Machine-learning estimates, not calculations

## Pm-3m FeCo(110) on P4mm BaTiO3(100)
ML-r2SCAN+rVV10 results
remark: this method failed a lab check: work of separation
work of separation (WoS): 1.75 J/m^2

## I4/mcm Zr₂Ni(101)/I4₁/amd WB(112) stack
ML-r2SCAN+rVV10 results
work of separation (WoS): 4.29 J/m^2

## Pnma PdSi(011)/R3̄m Sr₃P₂O₈(011̄2) stack
ML-r2SCAN+rVV10 results
remark: this method failed a lab check: work of separation
work of separation (WoS): 1.08 J/m^2

## C2/m Ni₃Sn₄(001)/R3̄m PtCoO₂(0001) stack
ML-r2SCAN+rVV10 results
work of separation (WoS): 4.43 J/m^2

## P3̄m1 SrMg₂As₂(101̄1)/P3̄m1 Hf₂N₂S(011̄1) stack
ML-r2SCAN+rVV10 results
work of separation (WoS): 0.79 J/m^2

## Pm3̄m ZrRu(100)/Pm3̄m Cu₃Au(100) stack
ML-r2SCAN+rVV10 results
work of separation (WoS): 3.63 J/m^2

## Fm3̄m Al(100)/I4/mmm In(110) stack
ML-r2SCAN+rVV10 results
work of separation (WoS): 1.26 J/m^2

## P-3m1 SiTe2(10-10) on Fm-3m KH(110)
ML-r2SCAN+rVV10 results
remark: this method failed a lab check: work of separation
work of separation (WoS): 0.25 J/m^2

## R-3c Al2O3(0001) on Fm-3m Li2Se(111)
ML-r2SCAN+rVV10 results
work of separation (WoS): 1.29 J/m^2

## Im-3m Mo(111) on Pnma Ni2Ge(101)
ML-r2SCAN+rVV10 results
work of separation (WoS): 4.31 J/m^2

## P6/mmm YGa₂(0001)/Pmmn Cu₃Al(021) stack
ML-r2SCAN+rVV10 results
work of separation (WoS): 2.66 J/m^2

## P6̄m2 MoP(101̄1)/F4̄3m NbRuSb(110) stack
ML-r2SCAN+rVV10 results
remark: this method failed a lab check: work of separation
work of separation (WoS): 3.25 J/m^2

## Cmcm YGe(001)/P4₂/nmc ZrO₂(100) stack
ML-r2SCAN+rVV10 results
remark: this method failed a lab check: work of separation
work of separation (WoS): 1.77 J/m^2

## Pbcn W₂C(010)/C2/m CoGe(100) stack
ML-r2SCAN+rVV10 results
work of separation (WoS): 4.16 J/m^2

## I4/mmm WSi₂(001)/P6̄m2 MoP(0001) stack
ML-r2SCAN+rVV10 results
work of separation (WoS): 5.15 J/m^2

## Pm3̄m TmIn₃(100)/Fm3̄m TbAs(100) stack
ML-r2SCAN+rVV10 results
work of separation (WoS): 1.4 J/m^2

## P-6m2 WN(10-10) on Pm-3m Cu3Au(100)
ML-r2SCAN+rVV10 results
work of separation (WoS): 2.58 J/m^2

## P6₃/mmc Ti(0001)/Pnma LaAsTe(101) stack
ML-r2SCAN+rVV10 results
remark: this method failed a lab check: work of separation
work of separation (WoS): 2.07 J/m^2

## I4/mcm KN₃(112)/I4̄2d AgGaSe₂(110) stack
ML-r2SCAN+rVV10 results
work of separation (WoS): 0.31 J/m^2

## MoO₂(010) covered by Cd(0001)
ML-r2SCAN+rVV10 results
remark: this method has passed no lab check, and failed one on pairs that react
interfacial cleavage energy: 0.65 J/m^2

## R-3m SrSn2As2(0001) on P63/mmc Ti2GaC(0001)
ML-r2SCAN+rVV10 results
work of separation (WoS): 2.03 J/m^2

## P42/mnm Ti2N(110) on P63/mmc Be(10-10)
ML-r2SCAN+rVV10 results
work of separation (WoS): 4.37 J/m^2

## Pm3̄n W(110)/Pnma Ni₂Si(001) stack
ML-r2SCAN+rVV10 results
work of separation (WoS): 5.55 J/m^2

## P4/nmm InBi(001) on P4/nmm Ta2Se(001)
ML-r2SCAN+rVV10 results
work of separation (WoS): 0.43 J/m^2